## Nb5Sb4 deposited on Ge(111)
ML-r2SCAN results
specific interfacial energy: 0.83 J/m^2

## AuAl2 on BAs(001)
ML-r2SCAN results
specific interfacial energy: 1.01 J/m^2

## Rh2Ge deposited on ZnTe(110)
ML-r2SCAN results
specific interfacial energy: 1.00 J/m^2

## V3Ir on CdTe(110)
ML-r2SCAN results
specific interfacial energy: 1.62 J/m^2

## Ni5Ga3 on N-terminated diamond(001)
ML-r2SCAN results
specific interfacial energy: 3.48 J/m^2

## PdSn4 on SiGe(110)
ML-r2SCAN results
specific interfacial energy: 0.65 J/m^2

## V3B2 deposited on InAlP2(001)
ML-r2SCAN results
specific interfacial energy: 0.97 J/m^2

## TaCr2 deposited on β-Ga2O3(100)
ML-r2SCAN results
specific interfacial energy: -0.51 J/m^2

## Y3Si5 deposited on Ga2AsP(001)
ML-r2SCAN results
specific interfacial energy: -0.08 J/m^2

## Ru deposited on ZnO(0001)
ML-r2SCAN results
specific interfacial energy: 2.61 J/m^2

## YRh deposited on SiGe(100)
ML-r2SCAN results
specific interfacial energy: -0.25 J/m^2

## ScCo deposited on Si(111), with Ge segregated at the interface
ML-r2SCAN results
specific interfacial energy: -0.24 J/m^2

## Ta3Au on Ga2AsSb(001)
ML-r2SCAN results
specific interfacial energy: 0.76 J/m^2

## YCu2 deposited on H-terminated diamond(110)
ML-r2SCAN results
specific interfacial energy: 0.25 J/m^2

## ScAg4 deposited on CdZnTe2(001)
ML-r2SCAN results
specific interfacial energy: 0.12 J/m^2

## Er5Si3 deposited on InAlAs2(001)
ML-r2SCAN results
specific interfacial energy: -0.75 J/m^2

## HfPt3 deposited on In2AsP(110)
ML-r2SCAN results
specific interfacial energy: 1.02 J/m^2

## Ta2Ni deposited on In2AsP(110)
ML-r2SCAN results
specific interfacial energy: 0.54 J/m^2

## TaNi2Ga deposited on BP(001)
ML-r2SCAN results
specific interfacial energy: 1.21 J/m^2

## ScP deposited on AlGaSb2(001)
ML-r2SCAN results
specific interfacial energy: 0.86 J/m^2

## PtIn2 on SiGe(110)
ML-r2SCAN results
specific interfacial energy: 0.83 J/m^2

## Zr2Cu deposited on GaN(10-10)
ML-r2SCAN results
specific interfacial energy: -0.92 J/m^2

## ZrMo2 on Si(111), with segregated Cl
ML-r2SCAN results
specific interfacial energy: -0.31 J/m^2

## ZrCu5 deposited on diamond(111)
ML-r2SCAN results
specific interfacial energy: 2.85 J/m^2